Values estimated by a neural network for real and hypothetical materials:

formula & space group & system & theory & remark & result \\
\hline
rhenium(0001)/silicon nitride (10−10) (α-silicon nitride structure) stack & - & - & ML-r2SCAN+rVV10 with HSE06 band edges & - & φ_Bn 3.90 eV \\
MgSe2O5 (magnesium diselenite) & Pbcn & Cr_Mg center & ML-r2SCAN with HSE06 band edges & further charges may be stable & (+1/0) donor level above the valence band 2.76 eV \\
MnSi on H-terminated diamond(001) & - & - & ML-r2SCAN & - & γ_int 2.91 J/m2 \\
Be4AlAsSe4 & I-4 & - & ML-HSE06 & - & predicted bandgap energy 2.97 eV \\
tin monosulfide monolayer/indium(001) interface & - & - & ML-r2SCAN+rVV10 with HSE06 band edges & this method failed a lab check & φ_Bn 0.81 eV \\
a-SiO2/a-HfO2 (oxide layer: 75% Gd + 25% Sn) & - & - & ML-r2SCAN & a learned potential made the glass; this method failed a lab check; the HfO2 is largely crystalline & threshold voltage shift -0.359 V \\
largely disordered Zr3Ta gate on a-HfO2, interfacial oxygen 7 nm⁻² & - & - & ML-r2SCAN & a learned potential made the glass & unrelaxed work of separation 3.15 J/m2 \\
CaHgSbI & R-3m & - & ML-r2SCAN+rVV10 & - & effective hole mass 0.66 mₑ \\
rhombohedral HgIn(01-12) on top of tetragonal strontium orthotitanate (001) & - & - & ML-r2SCAN+rVV10 with HSE06 band edges & this method failed a lab check & φ_Bn 0.50 eV \\
Sc2PdAl & P4/mmm & - & ML-r2SCAN & - & enthalpy of formation -0.69 eV per atom \\
CoAl4Ge & I4/mcm & (101) surface & ML-r2SCAN & - & work function 4.34 eV \\
hexagonal palladium monotelluride (10-10) on top of orthorhombic vanadium monoboride (010) & - & - & ML-r2SCAN+rVV10 & this method failed a lab check & ideal work of separation 3.05 J/m2 \\
Gd2SiO5 & P21/c & (10-1) surface, from the bulk band edges & ML-r2SCAN & - & ionization potential 6.75 eV \\
trigonal Sb2Te(0001) on top of monoclinic hafnium oxide (11-1) & - & - & ML-r2SCAN+rVV10 with HSE06 band edges & this method failed a lab check & φ_Bn 2.26 eV \\
(001) Ir3Pd13Sb16 surface & P2/m & - & ML-RPBE & - & ΔE_S (RPBE) -0.01 eV \\
SrSiN2 & Cmce & (110) surface & ML-RPBE & - & ΔE_O (RPBE) 0.79 eV \\
orthorhombic antiperovskite Sr3SiO(010) on top of tetragonal copper indium sulfide (101) & - & - & ML-r2SCAN+rVV10 & this method failed a lab check & ideal work of separation 1.65 J/m2 \\
tin diselenide monolayer/zirconium silicon selenide interface & - & - & ML-r2SCAN+rVV10 & - & unrelaxed work of separation W_sep 0.25 J/m2 \\
crystalline OsRu gate on a-Al2O3 & - & - & ML-r2SCAN & a learned potential made the glass; this method failed a lab check & effective metal work function 4.93 eV \\
Cs4RbNa3Cl8 & R-3m & - & ML-HSE06 & - & predicted bandgap energy 6.12 eV \\
amorphous Se0.9Sr0.05Sn0.05 & - & - & ML-r2SCAN+rVV10 & a learned potential made the glass & mass density 4.41 g/cm3 \\
Tl(S2)4F6 & P-1 & - & ML-r2SCAN+rVV10 & - & electron effective mass m* 3.8 mₑ \\
Y3Au2/germanium(110) metal-semiconductor junction & - & - & ML-r2SCAN & - & γ_int -1.07 J/m2 \\
Hf2ZrGeO8 & I-42m & - & ML-r2SCAN & - & effective hole mass 2.50 mₑ \\